Properties predicted by machine learning for real and hypothetical materials (not calculations):

formula; functional; result
P3221 SiO2(01-11) on I4/mmm Sr4As2O(110); ML-r2SCAN+rVV10 with HSE06 band edges; valence band offset of SiO2 with respect to Sr4As2O -5.37 eV
film of InSb(110) on Lu2SiO5(10-1); ML-r2SCAN+rVV10 with HSE06 band edges; valence band offset of InSb with respect to Lu2SiO5 3.76 eV
film of La2O2Se(0001) on CuGaS2(103); ML-r2SCAN+rVV10 with HSE06 band edges; valence band offset of La2O2Se with respect to CuGaS2 -0.23 eV
film of Cu2GeSe3(010) on SiO2(110) (I-42d); ML-r2SCAN+rVV10 with HSE06 band edges; valence band offset of Cu2GeSe3 with respect to SiO2 4.19 eV